Surrogate-model predictions

According to ML-DFT-HSE06, Cl on Ge's site next to P on Ge's site in diamond-cubic Ge (space group Fd-3m) has a binding energy Eb (energy released on pairing) for neutral defects of 1.32 eV.

At the ML-DFT-HSE06 level, La on Zr's site next to interstitial O in HfZrO4 (space group Pc) (an ordered alloy) shows a binding energy Eb (energy released on pairing) for La_Zr⁻ + O_i⁰ ⇌ (La_Zr-O_i)⁻ of 0.46 eV.

At the surrogate DFT-HSE06 level, a nearest-neighbor P_Hf–Mo_Hf pair in m-HfO2 shows a binding energy Eb (energy released on pairing) for Fermi level at the host's own trapped hole's level of 0.31 eV.

According to estimated DFT-HSE06, a nearest-neighbor V_Ti–Sb_Ti pair in anatase TiO2 (space group I41/amd, no. 141) has a binding energy Eb (energy released on pairing) for Sb_Ti⁺ + V_Ti⁴⁻ ⇌ (Sb_Ti-V_Ti)³⁻ of 0.57 eV.

At the surrogate DFT-HSE06 level, a nearest-neighbor C_i–Te_C pair in diamond (C) shows a binding energy Eb (energy released on pairing) for Te_C⁰ + C_i⁰ ⇌ (Te_C-C_i)⁰ of 5.04 eV.

At the ML-estimated DFT-HSE06 level, a nearest-neighbor Na_i–Be_Ge pair in zinc-blende Si0.5Ge0.5 (an ordered alloy) shows a binding energy Eb (energy released on pairing) for EF at midgap of 0.81 eV.

According to ML-DFT-HSE06, a nearest-neighbor O_N–La_Si pair in beta-Si3N4 has a binding energy Eb (energy released on pairing) for neutral defects of 5.03 eV.

At the ML-DFT-HSE06 level, a nearest-neighbor Fe_Al–Fe_Al pair in corundum (Al2O3) shows a binding energy Eb (energy released on pairing) for neutral defects of 0.29 eV.